Machine-learning estimates, not calculations

Calculations on a rhenium–titanium defect pair (Re_{Hf}–Ti_{Hf}) in HfO₂ (hafnia) [Pca2₁, #29] with estimated HSE06 hybrid DFT yield a binding energy of the complex (Re_{Hf}[3-] + Ti_{Hf}[2-] ⇌ (Re_{Hf}–Ti_{Hf})[5-], positive means attraction) of -0.56 eV.

With ML-HSE06 hybrid DFT, we obtain for Zr on Al's site next to interstitial Ni in wurtzite AlN [P63mc] a binding energy of the complex (neutral pair from neutral constituents, positive means attraction) of 0.69 eV.

Calculations on a germanium–beryllium defect pair (Ge_{Al}–Beᵢ) in corundum (aluminum oxide) with ML-HSE06 hybrid DFT yield a binding energy of the complex (neutral pair from neutral constituents, positive means attraction) of 2.16 eV.

Calculations on titanium diffusing interstitially in orthorhombic disilicon dinitride oxide (q=0) with ML-r2SCAN meta-GGA yield a migration barrier of 0.71 eV.

Calculations on selenium diffusing interstitially in zinc-blende gallium antimonide (q=0) with surrogate HSE06 hybrid DFT yield a migration barrier of 0.94 eV.

With ML-r2SCAN meta-GGA, we obtain for vacancy-assisted diffusion of substitutional niobium on lanthanum sites in hexagonal lanthana (q=-1) a migration barrier of 2.07 eV.

With estimated HSE06 hybrid DFT, we obtain for an indium–beryllium defect pair (In_{B}–Beᵢ) in c-boron nitride (remark: shallow levels aren't counted) an ε(0/2+) − E_v of 3.95 eV.

Calculations on Li on Si's site next to interstitial N in 4H-SiC [P63mc] with ML-predicted HSE06 hybrid DFT yield a binding energy of the complex (Li_{Si}[3-] + Nᵢ[0] ⇌ (Li_{Si}–Nᵢ)[3-], positive means attraction) of 0.81 eV.

With ML-r2SCAN meta-GGA, we obtain for vacancy-assisted diffusion of substitutional iron on germanium sites in diamond-cubic germanium (q=+3) a migration barrier of 1.29 eV.

With surrogate HSE06 hybrid DFT, we obtain for a cadmium–phosphorus defect pair (Cd_{Ga}–P_{Ga}) in wurtzite gallium nitride [P6₃mc, #186] a binding energy of the complex (Fermi level in the middle of the gap, positive means attraction) of 1.18 eV.

With surrogate r2SCAN meta-GGA, we obtain for indium diffusing interstitially in zinc-blende cadmium telluride (q=+1) a migration barrier of 0.87 eV.

With ML-estimated HSE06 hybrid DFT, we obtain for an iron–hafnium defect pair (Fe_{Y}–Hf_{Y}) in cubic yttria (remark: shallow levels aren't counted) an ε(+/2+) − E_v of 0.79 eV.

Calculations on molybdenum diffusing interstitially in cuprite copper(I) oxide (q=+3) with estimated r2SCAN meta-GGA yield a migration barrier of 0.92 eV.

With ML-HSE06 hybrid DFT, we obtain for a hafnium–oxygen defect pair (Hf_{Mo}–O_{S}) in 2H-molybdenum disulphide [P6₃/mmc, #194] a binding energy of the complex (neutral pair from neutral constituents, positive means attraction) of 0.56 eV.

With ML-HSE06 hybrid DFT, we obtain for a hafnium–molybdenum defect pair (Hf_{Ga}–Mo_{Ga}) in zinc-blende gallium arsenide a binding energy of the complex (Hf_{Ga}[+] + Mo_{Ga}[-] ⇌ (Hf_{Ga}–Mo_{Ga})[0], positive means attraction) of 0.45 eV.

Calculations on a tantalum–potassium defect pair (Ta_{Sn}–Kᵢ) in rutile tin dioxide [P4₂/mnm, #136] with ML-predicted HSE06 hybrid DFT yield a binding energy of the complex (neutral pair from neutral constituents, positive means attraction) of -0.26 eV.

With ML-HSE06 hybrid DFT, we obtain for an aluminum–strontium defect pair (Al_{Zr}–Sr_{Hf}) in HfZrO₄ (HZO) [Pc, #7] (ordered alloy structure) a binding energy of the complex (Al_{Zr}[-] + Sr_{Hf}[0] ⇌ (Al_{Zr}–Sr_{Hf})[-], positive means attraction) of 1.31 eV.

With ML-HSE06 hybrid DFT, we obtain for a barium–lithium defect pair (Ba_{Zr}–Liᵢ) in monoclinic zirconium dioxide a binding energy of the complex (Fermi level at the conduction band minimum, positive means attraction) of 0.4 eV.

With ML-predicted HSE06 hybrid DFT, we obtain for a copper–lithium defect pair (Cuᵢ–Liᵢ) in alpha-quartz silica [P3₂21, #154] a binding energy of the complex (Cuᵢ[+] + Liᵢ[+] ⇌ (Cuᵢ–Liᵢ)[2+], positive means attraction) of -0.99 eV.

With ML-estimated HSE06 hybrid DFT, we obtain for a phosphorus–tin defect pair (P_{La}–Sn_{Al}) in rhombohedral perovskite LAO (remark: shallow levels aren't counted) an ε(-/+) − E_v of 3.98 eV.

With ML-estimated HSE06 hybrid DFT, we obtain for a vacancy–copper defect pair (V_{Si}–Cuᵢ) in diamond cubic silicon (remark: shallow levels aren't counted) an ε(-/0) − E_v of 0.66 eV.

Calculations on an antimony–vacancy defect pair (Sb_{Ga}–V_{Ga}) in InGaZnO₄ (IGZO) [P2/m, #10] (ordered alloy structure) with ML-HSE06 hybrid DFT yield a binding energy of the complex (neutral pair from neutral constituents, positive means attraction) of 4.6 eV.

Calculations on a boron–manganese defect pair (B_{C}–Mnᵢ) in diamond (carbon) with ML-predicted HSE06 hybrid DFT yield a binding energy of the complex (Fermi level in the middle of the gap, positive means attraction) of 2.08 eV.

With ML-predicted r2SCAN meta-GGA, we obtain for nitrogen diffusing interstitially in α-quartz germania (q=0) a migration barrier of 1.35 eV.